Machine-learning estimates, not calculations

[estimated HSE06] monoclinic HfO2, substitutional Br on the O sublattice next to a N interstitial: neutral-state association energy = 3.22 eV
[ML-predicted HSE06] bixbyite In2O3 [Ia-3], nearest-neighbour configuration of a single Ge atom replacing In and the Si-on-O substitution: fixed-charge binding energy (q = +7) = -1.08 eV
[ML-HSE06] wurtzite AlN, Be replacing an Al atom beside As replacing a N atom: stabilization energy of the pair in As_N(+2) + Be_Al(0) → As_N–Be_Al(+2) = 2.57 eV
[ML-predicted HSE06] 2H-MoS2, vacancy of S next to interstitial Fe: binding energy (positive if they attract) (between neutral defects) = 2.59 eV